Estimated by a model fitted to DFT

Q: What does surrogate DFT-r2SCAN give for Si-vacancy-assisted migration of Si-site Mn in SiC (space group #186) (4H, q = -3)?
A: The migration barrier is 3.55 eV.